Properties predicted by machine learning for known or invented materials (not first-principles results).

compound	functional	remark	valence band offset of the first layer with respect to the second layer [eV]
junction between Hg0.4375Zn0.5625S and Al0.75Ga0.25As0.4375Sb0.5625, pseudomorphic on Ge(110)	ML-HSE06 + spin-orbit coupling	this method failed a lab check	-1.5
junction between In0.5625Ga0.4375P and InAs0.125P0.875, pseudomorphic on GaSb(001)	ML-HSE06 + spin-orbit coupling	this method failed a lab check	0.1
junction between Ge and GaAs0.625P0.375, pseudomorphic on Si0.375Ge0.625(001)	ML-HSE06 + spin-orbit coupling	this method failed a lab check	0.8
junction between GaSb and AlAs0.375Sb0.625, pseudomorphic on GaSb(001)	ML-HSE06 + spin-orbit coupling	this method failed a lab check	0.6
junction between InAs and AlP, pseudomorphic on InAs0.375P0.625(001)	ML-HSE06 + spin-orbit coupling	this method failed a lab check	0.6
junction between AlAs0.875P0.125 and In0.625Ga0.375As, pseudomorphic on GaAs(001)	ML-HSE06 + spin-orbit coupling	this method failed a lab check	-0.8
In0.125Al0.75Ga0.125N/In0.125Al0.8125Ga0.0625N on GaN(0001)	ML-HSE06 + spin-orbit coupling	this method failed a lab check	0.0
In0.5625Ga0.4375As0.5Sb0.5/GaSb on InP(001)	ML-HSE06 + spin-orbit coupling	this method failed a lab check	-0.3
GaAs0.5Sb0.5/Al0.9375Ga0.0625Sb on GaSb(001)	ML-HSE06 + spin-orbit coupling	this method failed a lab check	0.3
junction between Cd0.625Mg0.375Te and In0.1875Al0.8125As0.8125Sb0.1875, pseudomorphic on Hg0.625Zn0.375Te(001)	ML-HSE06 + spin-orbit coupling	this method failed a lab check	-0.5
Si0.1875Ge0.8125/Si0.90625Ge0.09375 on Si0.75Ge0.25(001)	ML-HSE06 + spin-orbit coupling	this method failed a lab check	0.7
junction between Si0.125Ge0.875 and Ge, pseudomorphic on Si0.875Sn0.125(001)	ML-HSE06 + spin-orbit coupling	this method failed a lab check	-0.1
In0.4375Ga0.5625As/In0.6875Ga0.3125As0.6875P0.3125 on AlAs0.625Sb0.375(110)	ML-HSE06 + spin-orbit coupling	this method failed a lab check	0.1
junction between InAs0.0625P0.9375 and Hg0.0625Mg0.9375S0.6875Te0.3125, pseudomorphic on In0.375Al0.625Sb(001)	ML-HSE06 + spin-orbit coupling	this method failed a lab check	0.6
junction between GaSb and GaN0.4375Sb0.5625, pseudomorphic on AlAs0.625Sb0.375(001)	ML-HSE06 + spin-orbit coupling	this method failed a lab check	0.5
junction between In0.1875Al0.6875Ga0.125As and AlAs0.375P0.625, pseudomorphic on In0.1875Ga0.8125P(001)	ML-HSE06 + spin-orbit coupling	this method failed a lab check	0.7